Learned estimates of DFT results for real and hypothetical materials

We ran ML-r2SCAN on a neutral O vacancy in AgCoNb4O8 [F-43m] (O-rich) and found that its formation energy is 4.63 eV.
When a neutral O-site vacancy in titanium dioxide [No. 14] (O-rich limit) is calculated with ML-r2SCAN, the formation energy is 4.92 eV.
We ran ML-r2SCAN+rVV10 on a neutral Se-site vacancy in FrAu<sub>3</sub>Se<sub>2</sub> [No. 164] (Se-rich limit) and found that its formation energy is 1.97 eV.
We ran ML-r2SCAN on a neutral Mo vacancy in GeMo2O8 [Pmn21] (Mo-rich) and found that its formation energy is 11.77 eV.
When a neutral N-site vacancy in BaCeN<sub>2</sub> [No. 8] (N-rich limit) is calculated with ML-r2SCAN, the formation energy is 1.93 eV.
We ran ML-r2SCAN on a neutral O-site vacancy in NbV<sub>2</sub>O<sub>6</sub> [No. 136] (O-rich limit) and found that its formation energy is 4.62 eV.
We ran ML-r2SCAN on a neutral C-site vacancy in CuSi<sub>35</sub>C<sub>36</sub> [No. 156] (C-rich limit) and found that its formation energy is 1.50 eV.
When a neutral N-site vacancy in Sc<sub>3</sub>ZnN [No. 74] (N-rich limit) is calculated with ML-r2SCAN, the formation energy is 5.07 eV.
When a neutral Nb vacancy in NaLaFeNbO6 [P21/m] (Nb-rich) is calculated with ML-r2SCAN+U, the formation energy is 14.19 eV.
We ran ML-r2SCAN on a neutral Cu-site vacancy in Cu<sub>2</sub>RhF<sub>6</sub> [No. 136] (Cu-rich limit) and found that its formation energy is 0.95 eV.
When a neutral Sn-site vacancy in Ti<sub>2</sub>Sn<sub>3</sub>Se<sub>3</sub>O<sub>9</sub> [No. 11] (Sn-rich limit) is calculated with ML-r2SCAN+rVV10, the formation energy is 1.65 eV.
We ran ML-r2SCAN on a neutral Cu-site vacancy in Sn<sub>2</sub>ZrCu<sub>6</sub> [No. 191] (Cu-rich limit) and found that its formation energy is 0.24 eV.